Surrogate-model predictions

monoclinic hafnium(IV) oxide (space group P2$_1$/c, monoclinic), Be interstitial defect next to a Ni interstitial defect / estimated hybrid DFT (HSE06) / binding energy of the complex (E$_F$ at the CBM, > 0 is attractive) 0.43 eV
4H-carborundum, Ga atom occupying a Si lattice site next to a Si interstitial / ML-predicted hybrid DFT (HSE06) / binding energy of the complex (E$_F$ at the CBM, > 0 is attractive) 0.04 eV
monoclinic zirconium(IV) oxide (space group P2$_1$/c, monoclinic), W atom occupying a Zr lattice site next to a H interstitial defect / ML-estimated hybrid DFT (HSE06) / binding energy of the complex ($\mathrm{W_{Zr}}^{+}$ + $\mathrm{H_{i}}^{+}$ → ($\mathrm{W_{Zr}}$–$\mathrm{H_{i}}$)$^{2+}$, > 0 is attractive) -0.02 eV